{"compound": "triclinic C₁₂H₁₂IN₃O", "space_group": "P1̄", "system": "(001)-oriented surface", "method": "ML-r²SCAN+rVV10", "valence band maximum below the vacuum level [eV]": 5.27}
{"compound": "tetragonal ZnGeAs₂ (zinc germanium arsenide)", "space_group": "I4̄2d", "system": "carbon-on-arsenic substitution (C_As), defect formation energy minimized over growth conditions", "method": "ML-r²SCAN with HSE06 band edges", "remark": "further charges may be stable", "defect formation energy E^f for a mid-gap Fermi level [eV]": 2.00}
{"compound": "hexagonal Al₃CN₃Si", "space_group": "P6̄m2", "method": "ML-r2SCAN meta-GGA", "remark": "without LO-TO splitting", "ω_max(Γ) [cm^-1]": 883}
{"compound": "NiAl(110)/YB₁₂(111)", "method": "ML-r²SCAN+rVV10", "remark": "this method failed a lab check", "ideal work of separation (W_sep) [J/m2]": 4.23}
{"compound": "triclinic Al₂Mn₂O₇Rh₂", "space_group": "P1", "system": "vacancy on the rhodium sublattice (V_Rh), defect formation energy minimized over growth conditions", "method": "ML-r²SCAN with HSE06 band edges", "remark": "further charges may be stable", "defect formation energy E^f for a mid-gap Fermi level [eV]": 0.57}
{"compound": "orthorhombic B₁₄F₆Sr₃", "space_group": "Cmcm", "method": "ML-r²SCAN+rVV10", "modulus of rigidity [GPa]": 78}
{"compound": "ML MoTe₂ covered by a-Ge₀.₇Si₀.₃O₂", "method": "ML-r²SCAN with hybrid band edges", "remark": "a learned potential made the glass; this method failed a lab check", "Ec(Ge₀.₇Si₀.₃O₂) - Ec(MoTe₂) [eV]": 0.70}
{"compound": "monoclinic Mg(ClO₄)₂·2H₂O", "space_group": "C2/m", "method": "ML-HSE06 hybrid DFT", "predicted VBM–CBM gap [eV]": 8.02}